ML estimates for known or invented materials (not first-principles results)

ZnO/In0.1875Al0.625Ga0.1875N interface, coherently strained to (10−10)-oriented In0.3125Al0.25Ga0.4375N; ML-HSE06 + SOC (remark: this method failed a lab check); electron barrier from the first layer into the second: 0.46 eV